1. Na2FeTiO4 [Fddd]: ML-r²SCAN+rVV10 hole effective mass mh* 11.6 mₑ
2. Cs3Ca4ReP3N11 [Fmmm]: ML-HSE06 with spin-orbit coupling where it matters, averaged at 300 K, over all directions average effective mass of holes with the HSE06 hybrid functional 1.96 mₑ
3. Sr3Ca3Cr2N8 [P212121]: ML-r2SCAN hole effective mass mh* 6.8 mₑ
4. Cs3Rb3Sn2PbSe6S3 [Cmc21]: ML-r²SCAN+rVV10 hole effective mass mh* 3.4 mₑ
5. Ba2Ti6O13 [C2/m]: ML-r²SCAN+U hole effective mass mh* 10.4 mₑ
6. Na2SnTe3 [P41]: ML-r²SCAN+rVV10, averaged at 300 K average hole effective mass 1.37 mₑ
7. C16H12Pt2N8 [P-1]: ML-r²SCAN+rVV10 hole effective mass mh* 3.05 mₑ
8. KP2H3Br2O12 [P3]: ML-r2SCAN hole effective mass mh* 10.7 mₑ
9. ZnMn6O7 [R3]: ML-r2SCAN hole effective mass mh* 3.8 mₑ
10. Ca2InAlO5 [Cmc21]: ML-r2SCAN hole effective mass mh* 3.6 mₑ
11. MgCd4Si8O22 [P1]: ML-r²SCAN+U hole effective mass mh* 12.1 mₑ
12. Ba3IF5 [Cm]: ML-r2SCAN hole effective mass mh* 2.59 mₑ